Properties predicted by machine learning for materials that may not exist

ML-HSE06 hybrid DFT predicts that Cu2MnGeTe2Se2 in C2 has an estimated Eg (direct) of 1.0 eV. ML-r2SCAN+U gives monoclinic Ag2CuTiO4 in #10 a zero-point vibrational energy of 56 meV per atom.